# A fitted model's guesses (not calculations)

monoclinic K7Cu3Sb2Te6 [P2/c] by ML-r2SCAN → average electron effective mass 0.59 m0
Fr3CsRb10Br6O4 [I4/mmm] by ML-r2SCAN+rVV10 → average electron effective mass 0.39 m0